| Compound | Functional | Remark | Work of separation [J/m²] |
|---|---|---|---|
| Ag(111) in contact with CeO$_2$(111) (fluorite structure) | ML-r²SCAN+rVV10 | this method failed a lab check | 0.88 |
| Ca(111) in contact with YAlO$_3$(001) (orthorhombic perovskite structure) | ML-r²SCAN+rVV10 | this method failed a lab check | 1.45 |
| Al$_3$Sc(111) in contact with Pt$_2$Si(100) (ThH2 structure) | ML-r²SCAN+rVV10 | this method failed a lab check | 3.24 |
| Fe(110) on LaInO3(100) (orthorhombic perovskite structure) | ML-r²SCAN+rVV10 | this method failed a lab check | 2.26 |
| CoAl(110) in contact with N-ended MoN(11−20) (δ-MoN structure) | ML-r²SCAN+rVV10 | this method failed a lab check | 2.35 |
| Pd(111) in contact with B-ended TiB$_2$(0001) (aluminium diboride structure) | ML-r²SCAN+rVV10 | this method failed a lab check | 4.51 |
| Na(110) on AlN(10−10) (wurtzite structure) | ML-r²SCAN+rVV10 | this method failed a lab check | 0.96 |
| Rh(001) in contact with Ta-ended TaN(10−12) (tungsten carbide structure) | ML-r²SCAN+rVV10 | this method failed a lab check | 5.46 |